Estimates for ideal, clean interfaces

Fd-3m Ca2Ta2O7(110)/P-43m Cu3VS4(110) by surrogate r2SCAN+rVV10 => work of separation 0.7 J m⁻²